ML estimates for possibly hypothetical materials:

crystal  method  remark  band offset VBM(first layer) − VBM(second layer) [eV]
Si/In0.4375Al0.5625As on GaAs(001)  ML-HSE06+SOC  this method failed a lab check  0.0
MgS0.9375Te0.0625/In0.375Al0.625P on GaAs(001)  ML-HSE06+SOC  this method failed a lab check  -1.0
SiGe (Ge fraction 0.53125)/CdTe interface (substrate: MgSe₀.₂₅Te₀.₇₅(110))  ML-HSE06+SOC  this method failed a lab check  0.5
In₀.₆₂₅Ga₀.₃₇₅P₀.₆₂₅Sb₀.₃₇₅/In₀.₅₆₂₅Al₀.₂₅Ga₀.₁₈₇₅As₀.₈₁₂₅P₀.₁₈₇₅ interface (substrate: InP(001))  ML-HSE06+SOC  this method failed a lab check  0.5
Si₀.₂₅Ge₀.₆₅₆₂₅Sn₀.₀₉₃₇₅/ZnSSe (Se fraction 0.5) interface (substrate: Si₀.₂₅Ge₀.₆₅₆₂₅Sn₀.₀₉₃₇₅(110))  ML-HSE06+SOC  this method failed a lab check  1.6
Hg₀.₀₆₂₅Zn₀.₅Cd₀.₄₃₇₅Se/GaAsSb (Sb fraction 0.1875) interface (substrate: GaAs(110))  ML-HSE06+SOC  this method failed a lab check  -1.0
In0.875Al0.125P0.625Sb0.375/In0.625Al0.375As0.875P0.125 on InP(001)  ML-HSE06+SOC  this method failed a lab check  0.6
Al0.4375Ga0.5625N/In0.125Al0.5Ga0.375N on GaN(10−10)  ML-HSE06+SOC  this method failed a lab check  -0.1
MgSeTe (Te fraction 0.0625)/InAlP (In fraction 0.3125) interface (substrate: MgSe₀.₉₃₇₅Te₀.₀₆₂₅(001))  ML-HSE06+SOC  this method failed a lab check  -1.0
AlAsP (P fraction 0.75)/Ge interface (substrate: Si₀.₂₅Ge₀.₇₅(110))  ML-HSE06+SOC  this method failed a lab check  -1.6
In₀.₂₅Ga₀.₇₅As₀.₁₈₇₅Sb₀.₈₁₂₅/AlGaSb (Al fraction 0.6875) interface (substrate: ZnTe(001))  ML-HSE06+SOC  this method failed a lab check  0.2
GaAsSb (Sb fraction 0.5)/InAsP (P fraction 0.5) interface (substrate: GaAs(110))  ML-HSE06+SOC  this method failed a lab check  0.5